Approximate values: calculated results with some random noise added.

For a system consisting of tungsten-vacancy-assisted migration of tungsten-site zinc in bcc tungsten, the approximate r2SCAN solute-vacancy binding energy (positive if they attract) is 0.27 eV.
The approximate r2SCAN data give the energy relative to the main interface site (in place of P, in the first atomic layer of In0.5Ga0.5P) for bismuth occupying the phosphorus site at the boundary between the In0.5Al0.5P layer and the underlying In0.5Ga0.5P(001) (1.55×10¹⁴ per cm²) as 0.09 eV.
In this work, the segregation energy (from the interior of Ge) for the Ge/Si(111) heterojunction with O incorporated interstitially at the interface (1.95×10¹⁴ per cm²) at the approximate HSE06 level is about -1.4 eV.
Based on approximate r2SCAN, the vacancy formation energy for silver-vacancy-assisted migration of silver-site zinc in fcc silver is estimated at 0.8 eV.
Checked the approximate r2SCAN with hybrid band edges hole barrier for a-AlTaO4 on an InGaSb2 substrate (remark: a learned potential made the glass; this method failed its lab check) and got about 3.7 eV.
We consider interstitial O next to interstitial O in HfO2 (Pca21), for which the approximate HSE06 binding energy (positive if they attract) (between neutral defects) is 0.18 eV.
The entry for phosphorus incorporated on the nitrogen sublattice paired with a nitrogen self-interstitial in wurtzite gallium nitride (P63mc) (remark: P_N–N_i(+5) has rearranged away from the named sites; P_N–N_i(+5) may not be converged; the host may rearrange around P_N–N_i(+5)) records the approximate HSE06 binding energy (positive if they attract) (Fermi level at the valence band's top) as 3.07 eV.
The approximate HSE06 result for the migration barrier (within the (0 0 1) plane) of interstitial magnesium diffusion in hexagonal lanthanum oxide (doubly positive) (remark: The lowest form's or the saddle's largest moves, in the smaller cell and then in HSE06, add up to over 0.8 Å, so HSE06's value is less sure) is about 0.35 eV.
Using approximate r2SCAN, we find that the unrelaxed work of separation for a crystalline PtRh gate on a-Al2O3, with 7 interfacial O atoms per nm² (remark: a learned potential made the glass) is 2.0 J/m².
The approximate r2SCAN value of the upper bound on the migration barrier (in all three dimensions) for interstitial titanium diffusion in wurtzite aluminum nitride (doubly positive, unpaired electrons: 2) (remark: r2SCAN's barrier changed by +0.32 eV from the smaller supercell to the larger, so it may not be converged in the cell's size; The lowest form's or the saddle's largest moves, in the smaller cell and then in HSE06, add up to over 0.8 Å, so HSE06's value is less sure) is 2.7 eV.
Based on approximate r2SCAN, the migration barrier (along [1 0 1]) for Ti migration by the interstitial mechanism in ZrO2 (P21/c, monoclinic, charge +2) (remark: If the spin changes on the way, to 2 unpaired electrons, the barrier in HSE06 could be as low as 2.35 eV) is estimated at 2.6 eV.
For reference, the approximate PBE0 transition level above valence band (-2/-3) for strontium incorporated on the zirconium sublattice paired with a vacant oxygen site in monoclinic zirconia (remark: at or just beyond a band edge in HSE06) is about 5.45 eV.
Approximate HSE06 transition level above valence band (+2/+1) for phosphorus incorporated on the silicon sublattice paired with a vacant carbon site in 4H-silicon carbide (P63mc): about 1.14 eV.
Density functional theory with approximate r2SCAN with HSE06 band edges puts the electron barrier for the 6H-SiC(0001)–ZrPt3 interface (remark: this method failed its lab check) at 1.22 eV.
For a substitutional platinum atom paired with a substitutional selenium atom in diamond cubic silicon (Fd-3m), the binding energy (positive if they attract) (Pt_Si(-1) + Se_Si(+1) → Pt_Si–Se_Si(0)) at the approximate HSE06 level of theory is about 1.40 eV.
In the approximate r2SCAN+rVV10 description of a NiTe2 contact to monolayer MoS2, the unrelaxed work of separation is about 0.63 J/m².
Next is a Ru(10-11) contact to monolayer PtS2 (remark: the sheet didn't stay whole; this method failed a lab check: a barrier's change between two contacts, against spectra), where approximate r2SCAN+rVV10 with HSE06 band edges puts the hole barrier at 1.58 eV.
